Estimates, from a fitted model

Table. ML-estimated refractive index.
Ag2SiCl6 (Fm-3m) | 1.8
K3Sc3Si11O28 | 1.6
Na4ZnW3O12 (P-1, no. 2) | 1.8
strontium bromate (Sr(BrO3)2) | 1.7
MnH4I3N | 2.0
KAgV2O6 | 2.0
Cr3MgS10 | 2.9
K9MnV5Ge2O20 | 1.8
Na2Ba2Se3O12 | 1.6
Na2Cu2(SO4)3 | 1.6
K0.81Na0.19AlSiO4 | 1.5
HoSI0.92F0.08 | 2.3
K3NaCoCl6 | 1.6
barium platinate (BaPtO3) | 2.3
In6Te10Sn | 3.1
TiTlFeO4 (Imma, no. 74) | 2.3
AgN0.9P0.1O3 | 1.8
Gd3SiN3Se2 | 2.7
ErV2LaO8 (I41/amd, no. 141) | 2.0
NaCaBr3(H2O)2 (Pnma, no. 62) | 1.7
Ga2GeO5 | 1.8
Yb2CdTe4 | 2.9
Li2TeH4O6 | 1.6
Al2Zn3Ge6O18 (P6/mcc) | 1.7